Formula & Space group & Method & Imaginary part of the interband dielectric function at 3 eV \\
\hline
Cr2In & I4/mmm & ML-DFT-r2SCAN & 21.7 \\
Ca₂Pd₃P & No. 166 & ML-DFT-r2SCAN & 7.55 \\
Rb₂Ba₃C₃₀ & No. 63 & ML-DFT-r2SCAN & 1.12 \\
Y4Mn2Ga2Cu5Au3 & Amm2 & ML-DFT-r2SCAN & 11.1 \\
Sr2PdCu3Sb4 & P-4m2 & ML-DFT-r2SCAN & 12.8 \\
Ca₄Pd₂Zn₃ & No. 12 & ML-DFT-r2SCAN & 4.64 \\
Ca₂Cu₄P₇ & No. 119 & ML-DFT-r2SCAN & 12.1 \\
Tl₂AsSe & No. 123 & ML-DFT-r2SCAN & 16.4 \\
W2Rh5Pt & Amm2 & ML-DFT-r2SCAN & 35.0 \\
Rh₃PtGa₂ & No. 26 & ML-DFT-r2SCAN & 13.4 \\
ZrAgGaAl & Pmmm & ML-DFT-r2SCAN & 15.2 \\
Y₂Al & No. 63 & ML-DFT-r2SCAN & 13.3 \\
Y₄Re₇Ge₆ & No. 229 & ML-DFT-r2SCAN & 20.7 \\
Sc₂Ti₆AsRu₄ & No. 63 & ML-DFT-r2SCAN & 21.8 \\
OMo₄ & No. 156 & ML-DFT-r2SCAN & 25.7 \\
Tb15Ce2Al16 & Cmcm & ML-DFT-r2SCAN & 14.6 \\
Al₂Co₉Zn & No. 123 & ML-DFT-r2SCAN & 11.7 \\
Mn2Al3V3Ga3Ni6 & P321 & ML-DFT-r2SCAN & 16.5 \\
Hf₃Cr₅ & No. 65 & ML-DFT-r2SCAN & 17.5 \\
Hf₄Co₂Zn₅ & No. 10 & ML-DFT-r2SCAN & 14.6 \\
Mg₃Rh₂AuGa₃ & No. 189 & ML-DFT-r2SCAN & 13.0 \\
Ag₂Au₉Ga₄ & No. 164 & ML-DFT-r2SCAN & 7.63 \\
Ta₂TiMo & No. 225 & ML-DFT-r2SCAN & 18.4 \\
Ni3In6Pb & Pmmn & ML-DFT-r2SCAN & 15.7 \\